Surrogate-model predictions

1. SiC (P63mc), Ca on interstitial sites [+2], 4H: surrogate r2SCAN migration barrier 2.44 eV
2. TaN (P-6m2), vacancy-mediated H diffusion, WC-type, on Ta's site, paired with a vacancy of Ta: estimated r2SCAN migration energy 2.89 eV
3. GaSb (F-43m), mobile interstitial W [0], zinc-blende: surrogate HSE06 long-range migration barrier 1.31 eV
4. ZnS (F-43m), vacancy-mediated N diffusion, zinc-blende, on S's site, paired with a vacancy of S, charge 0: ML-estimated r2SCAN migration energy 2.42 eV
5. AlAs, Mo in interstitial configuration with charge 0, zinc-blende: surrogate r2SCAN migration barrier 1.49 eV
6. ZnO, interstitial Ga atom carrying total charge +1, wurtzite: ML-predicted r2SCAN migration barrier 0.83 eV
7. Pt, Re(Pt) diffusing via V(Pt), fcc: ML-predicted r2SCAN migration barrier 1.75 eV
8. ZrO2, Ge interstitial, q = +2, monoclinic: ML-estimated r2SCAN kinetic barrier to long-range diffusion 2.87 eV
9. rutile TiO2, Sn_i carrying total charge +2: ML-predicted r2SCAN migration barrier 1.21 eV
10. In2O3, C atom at an interstitial site, q = +2, bixbyite: surrogate r2SCAN migration enthalpy 1.45 eV
11. bixbyite Sc2O3, interstitial Bi [+3]: ML-r2SCAN hopping barrier for long-range diffusion 1.9 eV
12. rock-salt TiC, P on the Ti site paired with a Ti vacancy: estimated r2SCAN kinetic barrier to long-range diffusion 4.67 eV
13. orthorhombic YF3, Sr_int in the +2 charge state: ML-predicted HSE06 migration barrier 1.75 eV
14. ZnTe, +1 state of mobile interstitial N, zinc-blende: ML-predicted HSE06 migration energy 0.95 eV
15. TiSi2 (Fddd), vacancy-mediated F_Si (V_Si partner), C54: ML-r2SCAN migration energy 1.05 eV
16. Ge, interstitial P [+1], diamond-cubic: surrogate r2SCAN long-range migration barrier 0.41 eV
17. Si (Fd-3m), Au migration by the interstitial mechanism, diamond-cubic, charge -1: estimated r2SCAN rate-limiting migration barrier 0.66 eV
18. ZnSe, Se-site C with an adjacent Se vacancy, q = 0, zinc-blende: estimated HSE06 hopping barrier for long-range diffusion 2.05 eV
19. C (Fd-3m), Cl_C–V_C complex in charge state +1, diamond-cubic: ML-estimated r2SCAN kinetic barrier to long-range diffusion 7.38 eV
20. YOF, interstitial As atoms carrying total charge +5, rhombohedral: ML-predicted HSE06 activation energy for migration 2.48 eV
21. GaP, Na on interstitial sites, q = +1, zinc-blende: estimated r2SCAN migration barrier 1.05 eV
22. zinc-blende BAs, -3 state of Na_B–V_B pair: ML-predicted r2SCAN activation energy for migration 3.84 eV
23. WS2, Mo(i) in charge state 0, bulk 2H: estimated r2SCAN long-range migration barrier 1.38 eV
24. wurtzite AlN, Mn_i^0: ML-predicted r2SCAN migration energy 1.18 eV